crystal; symmetry; system; theory; remark; result
interface of InP0.9375As0.0625 with Ga0.625Al0.375As on a (001) GaAs substrate; -; -; ML-HSE06+SOC; this method failed a lab check; VBO (InAs0.0625P0.9375 relative to Al0.375Ga0.625As) -0.03 eV
V4Mn3C2; I4/mmm; (114) surface; ML-DFT (r2SCAN); -; r²SCAN adsorption energy of H -1.02 eV
Ti2ScO5; C2/c; Va_O[0] defect, O-rich; ML-DFT (r2SCAN); -; defect formation energy 6.14 eV
Sc3BiO6; P2_1; -; ML-r2SCAN+rVV10; -; ΔEf -3.22 eV atom⁻¹